# Neural-network predictions for materials that may not exist (not calculations)

tetragonal NdCuOSe (space group P4/nmm), Nd-on-Cu antisite by ML-HSE06 (remark: further charges may be stable; 4f levels left out) → transition level above valence band (+1/0) 1.67 eV
Pb(111) on Ta2O5(100) (B-type pentoxide structure) by ML-r²SCAN+rVV10 (remark: this method failed a lab check) → work of separation 0.41 J/m²
TaPt2–SiGe(001) interface by ML-r2SCAN → interface energy 0.41 J/m²
rhombohedral Li2BeNb4O8 (space group R-3m) by ML-r2SCAN (remark: without LO-TO splitting) → highest zone-center phonon 792 cm⁻¹
amorphous Ag5As30Se65 (at.%) by ML-r²SCAN+rVV10 (remark: a learned potential made the glass) → density 4.68 g/cm³
tetragonal BaZrN2(001) with a monoclinic Pt3Si(110) overlayer by ML-r²SCAN+rVV10 with HSE06 band edges (remark: this method failed a lab check) → electron barrier 0.86 eV
PdCuWO6 (space group C2/c) by ML-r2SCAN (remark: without LO-TO splitting) → highest zone-center phonon 786 cm⁻¹
orthorhombic RuIr4Zn3 (space group Pmmm) by ML-r2SCAN → bulk modulus 255 GPa
Ga0.125In0.875As/Ga0.6875Al0.3125As interface, coherently strained to (001)-oriented GaAs by ML-HSE06 + spin-orbit coupling (remark: this method failed a lab check) → electron barrier from the first layer into the second 0.83 eV
FeLa6 (space group R-3), (10-11) surface by ML-r2SCAN → work function 2.76 eV
Li3Ta2TcO8F (space group P4/mmm) by ML-HSE06 → predicted band gap 2.32 eV
hexagonal CaN2Si (space group P63/mmc) by ML-r2SCAN → predicted band gap 2.40 eV